ML estimates for possibly hypothetical materials.

crystal, symmetry, theory, electrical resistivity at 300 K [μΩ cm]
Fe3AlTe2, "P6_3/mmc, No. 194", ML-r2SCAN, 60
HfTiAs4, "P6/mmm, No. 191", ML-r2SCAN, 40.7
Y4P2Br3, "P6_3mc, No. 186", ML-r2SCAN, 57
tantalum(III) nitride (TaN), "Pm, No. 6", ML-r2SCAN, 24.4